Machine-learning estimates, not calculations

cubic Mo3Si(100) deposited on cubic Cs2TeCl6(100)
functional: ML-r²SCAN+rVV10
remark: this method failed a lab check: work of separation
interfacial work of separation: 0.46 J m⁻²

cubic LaRu2(111) deposited on cubic SrPd2(111)
functional: ML-r²SCAN+rVV10
interfacial work of separation: 2.71 J m⁻²

cubic MgAu(110) deposited on trigonal HfTe2(0001)
functional: ML-r²SCAN+rVV10
interfacial work of separation: 0.68 J m⁻²

P63/mmc Ru(0001) on R-3 Mo3Te4(11-20)
functional: ML-r²SCAN+rVV10
interfacial work of separation: 2.37 J m⁻²

Fm-3m Pt(100) on R-3m RbLaO2(10-14)
functional: ML-r²SCAN+rVV10
remark: this method failed a lab check: work of separation
interfacial work of separation: 1.17 J m⁻²

cubic CsPbF3(100) deposited on tetragonal BaWO4(112)
functional: ML-r²SCAN+rVV10
interfacial work of separation: 0.51 J m⁻²

C2/m TaSb2(10-1) on P-3m1 Ge2Sb2Te5(0001)
functional: ML-r²SCAN+rVV10
remark: this method failed a lab check: work of separation
interfacial work of separation: 0.33 J m⁻²

Pm-3m VIr3(111) on R-3 In6WO12(0001)
functional: ML-r²SCAN+rVV10
remark: this method failed a lab check: work of separation
interfacial work of separation: 1.73 J m⁻²

orthorhombic SrGd2O4(001) deposited on rhombohedral InSe(0001)
functional: ML-r²SCAN+rVV10
interfacial work of separation: 0.35 J m⁻²

P42/mnm GeO2(100) on Fm-3m RbF(100)
functional: ML-r²SCAN+rVV10
interfacial work of separation: 0.22 J m⁻²

cubic YNi2(100) deposited on cubic Fe(110)
functional: ML-r²SCAN+rVV10
interfacial work of separation: 3.55 J m⁻²

hexagonal Tb(0001) deposited on cubic YRh2(100)
functional: ML-r²SCAN+rVV10
interfacial work of separation: 3.71 J m⁻²

cubic Cu3NbS4(100) deposited on trigonal SrSb2O6(10-12)
functional: ML-r²SCAN+rVV10
interfacial work of separation: 0.94 J m⁻²

tetragonal ZrO2(001) deposited on hexagonal InN(10-10)
functional: ML-r²SCAN+rVV10
interfacial work of separation: 1.28 J m⁻²

R-3c LaCuO3(01-12) on I4/mcm AgAuF4(100)
functional: ML-r²SCAN+rVV10
remark: this method failed a lab check: work of separation
interfacial work of separation: 1.73 J m⁻²

I4/mmm NbPd3(001) on Fm-3m TbAs(100)
functional: ML-r²SCAN+rVV10
interfacial work of separation: 2.58 J m⁻²

cubic Cu3Au(100) deposited on cubic RuAl(111)
functional: ML-r²SCAN+rVV10
interfacial work of separation: 4.1 J m⁻²

orthorhombic NiSb2(010) deposited on cubic K3AuO(110)
functional: ML-r²SCAN+rVV10
remark: this method failed a lab check: work of separation
interfacial work of separation: 0.6 J m⁻²

cubic TiC(100) deposited on tetragonal Ba2SnO4(001)
functional: ML-r²SCAN+rVV10
remark: this method failed a lab check: work of separation
interfacial work of separation: 0.9 J m⁻²

hexagonal Mg(0001) deposited on orthorhombic AlInN2(010) [wurtzite (10-10)]
functional: ML-r²SCAN+rVV10
remark: this method failed a lab check: work of separation
interfacial work of separation: 2.21 J m⁻²

cubic Cs(110) deposited on tetragonal Mo5Si3(101)
functional: ML-r²SCAN+rVV10
interfacial work of separation: 0.98 J m⁻²

P21/m TiS3(001) on R-3m B(11-20)
functional: ML-r²SCAN+rVV10
interfacial work of separation: 2.44 J m⁻²

orthorhombic Zr3AlN(001) deposited on monoclinic TiO(20-1)
functional: ML-r²SCAN+rVV10
interfacial work of separation: 2.09 J m⁻²

I4/mcm Ta2B(001) on Fm-3m NbC(100)
functional: ML-r²SCAN+rVV10
interfacial work of separation: 3.94 J m⁻²

cubic LaRh2(110) deposited on cubic YPtSb(110)
functional: ML-r²SCAN+rVV10
remark: this method failed a lab check: work of separation
interfacial work of separation: 2.44 J m⁻²

cubic Cu3VSe4(110) deposited on orthorhombic YScO3(100)
functional: ML-r²SCAN+rVV10
interfacial work of separation: 1.07 J m⁻²

Fm-3m Pd(111) on I4/mcm Co2B(211)
functional: ML-r²SCAN+rVV10
interfacial work of separation: 4.47 J m⁻²

Pm-3m TlCl(100) on Fm-3m PbS(100)
functional: ML-r²SCAN+rVV10
interfacial work of separation: 0.27 J m⁻²

tetragonal Hf3Si2(111) deposited on tetragonal TbVO4(110)
functional: ML-r²SCAN+rVV10
remark: this method failed a lab check: work of separation
interfacial work of separation: 2.3 J m⁻²

TaN(10-10) [P-62m] deposited on SiO2(101) [I-42d]
functional: ML-r²SCAN+rVV10
remark: this method failed a lab check: work of separation
interfacial work of separation: 2.89 J m⁻²

I4/mmm SrGa4(103) on Fm-3m Rh(111)
functional: ML-r²SCAN+rVV10
interfacial work of separation: 3.15 J m⁻²

monoclinic Nb2Se3(10-1) deposited on cubic Li(100)
functional: ML-r²SCAN+rVV10
interfacial work of separation: 1.6 J m⁻²